Estimates for ideal, clean interfaces

Compound & Method & Remark & Work of separation [J/m²] \\
\hline
RuGe(110) covered by yttrium sesquicarbide (110) & ML-r²SCAN+rVV10 & this method failed a lab check: work of separation & 2.62 \\